Estimated by a model fitted to DFT

With estimated r²SCAN+rVV10, we obtain for VTc(100) (Pm-3m) on La2Sn2O7(100) (Fd-3m) (remark: this method failed a lab check: work of separation) a work of separation of 3.1 J/m².
Calculations on TiAl3(101) (I4/mmm) on Ta5Si3(110) (I4/mcm) with estimated r²SCAN+rVV10 yield a work of separation of 4.57 J/m².
With estimated r²SCAN+rVV10, we obtain for Fm-3m NaF(100) on R-3m NaRhO2(10-14) a work of separation of 1.27 J/m².
Calculations on PaN(111) (Fm-3m) on Ru5Si3(010) (Pbam) with estimated r²SCAN+rVV10 yield a work of separation of 4.86 J/m².
Calculations on RuAl(100) (Pm-3m) on CdSe(110) (F-43m) with estimated r²SCAN+rVV10 (remark: this method failed a lab check: work of separation) yield a work of separation of 2.51 J/m².
Calculations on Co2Si(001) (Pnma) on V3Si(100) (Pm-3n) with estimated r²SCAN+rVV10 yield a work of separation of 4.43 J/m².
Calculations on ZnF2(100) (P42/mnm) on Tm2O2S(0001) (P-3m1) with estimated r²SCAN+rVV10 yield a work of separation of 1.19 J/m².
Calculations on Pm-3m Cu3Au(100) on Pm-3m BaSnO3(100) with estimated r²SCAN+rVV10 (remark: this method failed a lab check: work of separation) yield a work of separation of 1.92 J/m².
With estimated r²SCAN+rVV10, we obtain for Ti(0001) (P63/mmc) on ErMg(100) (Pm-3m) a work of separation of 2.86 J/m².
Calculations on Co(0001) (P63/mmc) on BaMg2Sb2(0001) (P-3m1) with estimated r²SCAN+rVV10 (remark: this method failed a lab check: work of separation) yield a work of separation of 1.68 J/m².
With estimated r²SCAN+rVV10, we obtain for Pa-3 RuS2(100) on Fm-3m NaBr(110) a work of separation of 0.49 J/m².
Calculations on P63/mmc Lu(10-11) on Pm-3m TiRu(110) with estimated r²SCAN+rVV10 yield a work of separation of 3.62 J/m².